# Machine-learning estimates for possibly hypothetical materials (not simulated directly)

At the ML-r2SCAN+rVV10 level, Ba2MgSb2(010) surface in Ibam (from the bulk band edges) shows an ionization energy of 3.2 eV.

At the ML-HSE06 level, the (11-20) surface of CdSe in P63mc (from the bulk band edges) shows an ionization energy of 6.3 eV.

According to ML-r2SCAN+rVV10, the (201) surface of Na4P2Se6 in Cmce (from the bulk band edges) has an ionization energy of 5.4 eV.

At the ML-r2SCAN+U level, the (11-23) surface of Ca3V5O12 in R-3c (from the bulk band edges) shows an ionization energy of 4.4 eV.

At the ML-HSE06 level, HfMg4N4(10-1) surface in C2/m (from the bulk band edges) shows an ionization energy of 4.5 eV.

According to ML-r2SCAN, ordered NaMg0.5Cd0.5P(20-1) surface in P21 (from the bulk band edges) has an ionization energy of 3.5 eV.

According to ML-r2SCAN, the (001) surface of ZnGeN2 in P-4m2 (from the bulk band edges) has an ionization energy of 4.6 eV.

According to ML-HSE06, the (201) surface of NdYO3 in Pnma (from the bulk band edges) (remark: 4f levels left out) has an ionization energy of 6.2 eV.

At the ML-r2SCAN level, ClF3KSb(013) surface in I222 (from the bulk band edges) shows an ionization energy of 6.6 eV.

At the ML-r2SCAN level, Li2O8RbTmV2(01-11) surface in P-3m1 (from the bulk band edges) (remark: 4f levels left out) shows an ionization energy of 6.7 eV.

According to ML-r2SCAN, ErFSe(201) surface in P4/nmm (from the bulk band edges) (remark: 4f levels left out) has an ionization energy of 5.5 eV.

At the ML-HSE06 level, Ga4Mn3O7Se2(001) surface in C2/c (from the bulk band edges) shows an ionization energy of 6.2 eV.